Compound & Symmetry & Theory & Predicted electronic band gap [eV] \\
\hline
BeTiVS4 & Cm & ML-HSE06 & 0.79 \\
AcMoO4F & C2/m & ML-HSE06 & 5.59 \\
Te10H8In2O & P-1 & ML-HSE06 & 1.35 \\
Sc4AuGa3 & Pm & ML-HSE06 & 0.00 \\
Ca6Gd3Ta5Al2O24 & P2_1/c & ML-HSE06 & 1.27 \\
Tl2Si4O9 & P6_3/m & ML-HSE06 & 4.35 \\
Ba9As4S15 & R3m & ML-G0W0 with spin-orbit coupling & 3.34 \\
SrCu4Ge & F-43m & ML-HSE06 & 0.00 \\
NaKAuSb & P21/m & ML-HSE06 & 1.09 \\
ordered RbCrTe1.75S0.25 & R3m & ML-HSE06 & 0.65 \\
KWSbO6 & Ima2 & ML-G0W0 with spin-orbit coupling & 5.14 \\
BiIr3RuO10 & R-3m & ML-HSE06 & 0.00 \\